Neural-network predictions.

With ML-r²SCAN, we obtain for the barium gold aluminum germanide Ba2AuAl4Ge3 (space group P-4m2) a lowest plasmon frequency of 12 eV.

With ML-r²SCAN, we obtain for the indium tantalum nitride InTa3N6 (space group R3) a bulk modulus B of 242 GPa.